Output of a DFT surrogate for possibly hypothetical materials (not calculations):

orthorhombic CrP₂W in Pmc2₁ / ML-r²SCAN / ωp: 1.8 eV